These calculated values have been blurred a little, so none is exact

approximate HSE06 run on monoclinic HfO2 in P21/c, N_O substitutional defect directly beside a single Lu atom replacing Hf (remark: the host may rearrange around Lu_Hf–N_O(+5); Lu_Hf–N_O(+5) may not be converged; N_O(+5) may not be converged) finished: fixed-charge binding energy (q = +5) = 1.24 eV